Estimates from a network trained on simulations for materials that may not exist (not calculations):

When the (110) surface of NiPd3V4 (I4/mmm) is calculated with ML-r2SCAN, the specific surface energy is 2.2 J/m2.
We ran ML-r2SCAN on LaCoO3 (lanthanum cobaltite) (Pnma) and found that its conduction-band effective mass is 1.5 mₑ.
When Ag (001) on OsO2 (101) (rutile structure) is calculated with ML-r2SCAN+rVV10 (remark: this method failed a lab check), the interfacial work of separation is 1.4 J/m2.
We ran ML-r2SCAN+rVV10 with HSE06 band edges on Zn(0001) on LiAlO2(100) (γ-LiAlO2 structure) and found that its Schottky barrier to the conduction band is 2.3 eV.
We ran ML-r2SCAN on La4ZnC2 (Cmcm) and found that its predicted band gap is 0.0 eV.
We ran ML-r2SCAN+rVV10 on Th4IBr3ClF3 (P4/mmm) and found that its predicted band gap is 0.0 eV.
When a-(ZrO2)0.49(HfO2)0.29(TiO2)0.22 is calculated with ML-r2SCAN (remark: a learned potential made the glass), the static relative permittivity εr is 23.
When AgScSi2O6 (C2/c) is calculated with ML-HSE06, the εs is 10.